Ti in P6₃/mmc, cobalt dissolved at low concentration
functional: ML-DFT-r2SCAN
ΔH_sol (elemental solute reference): 0.61 eV

MoPb on an amorphous HfO₂ substrate
functional: ML-DFT-r2SCAN
remark: a learned potential made the glass
work of adhesion Wad for rigid separation: 0.31 J/m²

Ca₇Sb₁₂MoO₃₂ in P1
functional: ML-r2SCAN+U
heat of formation: -2.08 eV/atom

Lu₂O₃ (100) contacted by FeNi₃ (100)
functional: ML-r2SCAN+rVV10 with HSE06 band edges
remark: this method failed a lab check
electron Schottky barrier: 2.26 eV